# Properties predicted by machine learning for possibly hypothetical materials

ML-r2SCAN meta-GGA predicts that amorphous Al38Si35Y27 oxynitride with 7% N (remark: a learned potential made the glass) has an E_form of -3.10 eV per atom.

ML-r2SCAN meta-GGA predicts that amorphous Si67Y22La11 oxide (remark: a learned potential made the glass) has an E_form of -3.20 eV per atom.

ML-r2SCAN+D3 gives amorphous As30Sb7Se24Te39 (remark: a learned potential made the glass) an E_form of 0.05 eV per atom.

ML-r2SCAN+D3 predicts that Ge-Te-Se-Si glass (31 at.% Te, 24 at.% Se and 10 at.% Si, balance Ge) (remark: a learned potential made the glass) has an E_form of -0.05 eV per atom.